Machine-learning estimates, not calculations

estimated r2SCAN+rVV10 gives trigonal CaZn2As2(10-11) on trigonal calcium iodide (0001) a work of separation of 0.2 J/m².
estimated r2SCAN+rVV10 gives Pnma Ru4Si3(001) on Pm-3m PbTiO3(100) (remark: this method failed a lab check: work of separation) a work of separation of 1.8 J/m².
estimated r2SCAN+rVV10 gives rhombohedral bismuth(0001) on orthorhombic diniobium carbide (100) a work of separation of 2.1 J/m².
estimated r2SCAN+rVV10 predicts that rhombohedral trinickel diselenide (10-11) on trigonal calcium magnesium nitride (0001) (remark: this method failed a lab check: work of separation) has a work of separation of 1 J/m².
estimated r2SCAN+rVV10 gives cubic nickel disilicide (111) on cubic calcium telluride (100) (remark: this method failed a lab check: work of separation) a work of separation of 0.6 J/m².
estimated r2SCAN+rVV10 predicts that tetragonal FeNi(001) on tetragonal copper dialuminide (110) has a work of separation of 3.4 J/m².
estimated r2SCAN+rVV10 predicts that hexagonal iron monostannide (20-21) on cubic scandium monosulfide (100) has a work of separation of 1.1 J/m².
estimated r2SCAN+rVV10 gives gallium(010) bonded to rhenium diboride (10−10) (remark: this method has passed no lab check, and failed one on pairs that react) a work of separation of 3.1 J/m².
estimated r2SCAN+rVV10 gives tantalum nitride (10-10) [P-62m] on orthorhombic nickel monosilicide (011) a work of separation of 3.9 J/m².
estimated r2SCAN+rVV10 predicts that cubic niobium(110) on trigonal bismuth phosphate (10-10) (remark: this method failed a lab check: work of separation) has a work of separation of 2.1 J/m².
estimated r2SCAN+rVV10 predicts that tetragonal iron platinum (100) on hexagonal cadmium selenide (11-20) (remark: this method failed a lab check: work of separation) has a work of separation of 1.2 J/m².
estimated r2SCAN+rVV10 predicts that barium(110) bonded to strontium orthotitanate (001) (remark: this method failed a lab check: a work of adhesion's change between two substrates) has a work of separation of 0.7 J/m².
estimated r2SCAN+rVV10 gives cubic CuAu3(100) on tetragonal Sr2Nb5O9(001) a work of separation of 1.6 J/m².
estimated r2SCAN+rVV10 predicts that trigonal MgO2H2(0001) on rhombohedral SmSI(0001) has a work of separation of 0.2 J/m².
estimated r2SCAN+rVV10 predicts that I41md NbP(001) on Cmc21 Ge2ON2(110) (remark: this method failed a lab check: work of separation) has a work of separation of 3.1 J/m².
estimated r2SCAN+rVV10 predicts that Fm-3m CsF(110) on Pbcn CaB2O4(001) has a work of separation of 0.3 J/m².
estimated r2SCAN+rVV10 gives cubic trinickel silicide (100) on cubic sodium bromide (100) (remark: this method failed a lab check: work of separation) a work of separation of 0.6 J/m².
estimated r2SCAN+rVV10 gives Pt3Sn(111) bonded to niobium nitride (110) (remark: this method has passed no lab check, and failed one on pairs that react) a work of separation of 3.3 J/m².
estimated r2SCAN+rVV10 predicts that tetragonal titanium hydride (101) on orthorhombic magnesium silicon nitride (100) (remark: this method failed a lab check: work of separation) has a work of separation of 1.6 J/m².
estimated r2SCAN+rVV10 predicts that tetragonal iron platinum (001) on tetragonal diplatinum silicide (112) has a work of separation of 4 J/m².
estimated r2SCAN+rVV10 predicts that tetragonal TaRu(111) on hexagonal strontium(10-11) has a work of separation of 2.9 J/m².
estimated r2SCAN+rVV10 predicts that Cmcm ScGe(010) on F-43m ZnSe(110) (remark: this method failed a lab check: work of separation) has a work of separation of 1.1 J/m².
estimated r2SCAN+rVV10 predicts that P63/mmc Co(0001) on Fm-3m ThGe(100) has a work of separation of 3.1 J/m².
estimated r2SCAN+rVV10 gives cubic TbMg(111) on tetragonal molybdenum disilicide (001) a work of separation of 3 J/m².
estimated r2SCAN+rVV10 predicts that monoclinic tantalum diantimonide (10-1) on orthorhombic aluminum tetraoxycarbide (010) (remark: this method failed a lab check: work of separation) has a work of separation of 0.8 J/m².
estimated r2SCAN+rVV10 predicts that P4/nmm Ta2Se(001) on Ibam Ba2ZnAs2(010) (remark: this method failed a lab check: work of separation) has a work of separation of 0.6 J/m².
estimated r2SCAN+rVV10 predicts that Pm-3m CsPbCl3(100) on Fm-3m LiF(100) has a work of separation of 0.2 J/m².
estimated r2SCAN+rVV10 gives tetragonal molybdenum dioxide (001) on tetragonal diplatinum silicide (101) a work of separation of 1.6 J/m².
estimated r2SCAN+rVV10 predicts that Pnma PrScO3(100) on R-3 CaSnO3(10-14) has a work of separation of 2.2 J/m².
estimated r2SCAN+rVV10 gives zinc(0001) bonded to Pt-ended PtCoO2(0001) (remark: this method has passed no lab check, and failed one on pairs that react) a work of separation of 4 J/m².
estimated r2SCAN+rVV10 gives Cmcm ZrSi(010) on Fm-3m PtIn2(111) a work of separation of 1.8 J/m².
estimated r2SCAN+rVV10 predicts that CuPd(110) bonded to hafnium disilicide (101) (remark: this method has passed no lab check, and failed one on pairs that react) has a work of separation of 3.4 J/m².